# Estimates from a network trained on simulations for real and hypothetical materials

Q: What does ML-r2SCAN give for a (100)-oriented RaLa2F8 surface in C2/m?
A: The ionization energy is 8.49 eV.

Task: estimate the ML-HSE06 with spin–orbit coupling result for Hg0.5625Cd0.4375S/In0.625Ga0.375As on GaAs(001) (remark: this method failed a lab check).
Answer: electron barrier from the first layer into the second 0.57 eV